Estimates from a network trained on simulations for possibly hypothetical materials (not simulated directly):

With ML-HSE06, we obtain for Se vacancy in CuGa3As2Se2 [P-4m2] (remark: further charges may be stable) a (0/-) defect level above the top of the valence band of 0.63 eV.